Surrogate-model predictions

diamond-cubic Ge (Fd-3m), 1NN complex of one Hf atom in place of a host Ge atom with a vacancy left by a missing Ge atom by ML-estimated HSE06 (remark: shallow levels aren't counted) -> transition level below conduction band (-1/-2) 0.46 eV
zinc-blende ZnSe, nearest-neighbour pair of Ta at a site normally held by Zn and Fe at an interstitial site by surrogate HSE06 (remark: shallow levels aren't counted) -> transition level below conduction band (+1/0) 0.4 eV